Neural-network predictions

1. lutetium cobalt boride Lu3Co11B4 (P6/mmm): ML-r²SCAN shear wave velocity 3.02 km/s
2. Sn2InV2Nb3Ti6 (I-4): ML-r²SCAN shear wave velocity 2.68 km/s
3. manganese vanadium fluoride Mn2VF8 (P-1): ML-r2SCAN+U+rVV10 shear wave velocity 2.56 km/s
4. tin vanadium sulfide SnVS3 (Pnma): ML-r²SCAN shear wave velocity 2.21 km/s
5. TiRuZn4 intermetallic (P6/mmm): ML-r²SCAN shear wave velocity 3.00 km/s
6. RhSi2O13V3 (P321): ML-r²SCAN shear wave velocity 3.10 km/s
7. Mn5AlV3Ga intermetallic (P2_12_12_1): ML-r²SCAN shear wave velocity 3.41 km/s
8. Y2Fe3IrGe4 (P-4m2): ML-r²SCAN shear wave velocity 2.62 km/s
9. Co3Fe3Sc2Mg2Ca2 (P2_1/m): ML-r²SCAN shear wave velocity 2.72 km/s
10. Mn3YIn4 intermetallic (P4/mmm): ML-r²SCAN shear wave velocity 2.45 km/s
11. V3WMo8 (Immm): ML-r²SCAN shear wave velocity 3.32 km/s
12. Ba4MgTi5O15 (Pnma): ML-r²SCAN shear wave velocity 4.02 km/s
13. BaAg4In6 intermetallic (P-6m2): ML-r²SCAN shear wave velocity 1.53 km/s
14. Ba5Te4Se (R3m): ML-r2SCAN+rVV10 shear wave velocity 1.75 km/s
15. Ni5In4Y2CaB3 (P-4m2): ML-r²SCAN shear wave velocity 2.73 km/s
16. barium scandium copper germanide BaScCu2Ge2 (P-3m1): ML-r²SCAN shear wave velocity 2.67 km/s